Surrogate-model predictions (not first-principles results):

When P vacancy in In2SbP (space group P1) (in the growth that favours it most) is calculated with ML-r²SCAN+rVV10 with HSE06 band edges (remark: further charges may be stable), the E$_{form}$ at the VBM (q = +1) is 1.24 eV.
When Ho2Ga3Si (space group Pmm2) is calculated with ML-r2SCAN, the resistivity–mean free path product (ρλ) is 19.8 ×10⁻¹⁶ Ω m².
We ran ML-r²SCAN and r²SCAN+rVV10 on rhombohedral AgBiP$_2$Se$_6$ (space group No. 148) and found that its index of refraction (n) is 3.02.
When monoclinic La$_4$CoSn$_2$ (space group No. 11) is calculated with ML-r2SCAN, the α$_s$ (opaque sample) is 50.1 %.
We ran ML-r2SCAN on orthorhombic GdAl$_2$Ge$_2$B$_6$Ru$_{12}$ (space group No. 43) and found that its stiffness coefficient c$_{11}$ is 407 GPa.
When InGeF5 (space group P1) is calculated with ML-r²SCAN+SOC, the energy separation of the spin-split conduction bands is 0.3 meV.
We ran ML-r2SCAN on rhombohedral Zr$_3$Co$_8$Ga (space group No. 160) and found that its electronic density of states at the Fermi level N(E$_F$) is 0.91 per eV per atom.
When tetragonal CsRbCa$_2$P$_2$ (space group No. 99) is calculated with ML-r²SCAN+rVV10, the vibrational free energy F$_{vib}$ at T = 200 K is -5.6 meV per atom.
When hexagonal Ta$_2$ScB (space group No. 194) is calculated with ML-r2SCAN, the energy of the lowest plasmon mode is 18.4 eV.
We ran ML-r²SCAN+rVV10 on orthorhombic GePTe (space group No. 52) and found that its elastic modulus is 37.5 GPa.
We ran ML-r²SCAN+U on triclinic Sr$_{16}$Cr$_{15}$AsO$_{48}$ (space group No. 2) and found that its largest site-resolved magnetic moment is 2.02 Bohr magnetons.
When CuVNbS4 (space group P3m1) is calculated with ML-r²SCAN+rVV10, the real part of the dielectric constant at a wavelength of 633 nm is 12.5.
We ran ML-r2SCAN on Cd2GeTe4 (space group Ama2) and found that its r²SCAN energy gap without spin-orbit interaction is 0.75 eV.
We ran ML-r2SCAN on monoclinic Sc$_2$HfS$_4$ (space group No. 12) and found that its rms Fermi velocity ⟨v_F²⟩^(1/2) is 3.30 ×10⁵ m/s.
We ran ML-r2SCAN on trigonal VCrGaPdRu$_2$ (space group No. 156) and found that its reflectance at the dip is 58.3 %.
When tetragonal Mg$_4$SiIn$_3$ (space group No. 123) is calculated with ML-r2SCAN, the interband ε$_2$ at 1 eV is 24.0.